Surrogate-model predictions

Crystal; Method; Work of separation per unit area [J/m2]
Ti₅Si₄(101) (P4₁2₁2)/TiRe(100) (Pm3̄m) stack; ML-estimated r2SCAN+rVV10; 5.82
Mo₂C(010) (Pbcn)/Ni₃Sn₄(201̄) (C2/m) stack; ML-estimated r2SCAN+rVV10; 3.29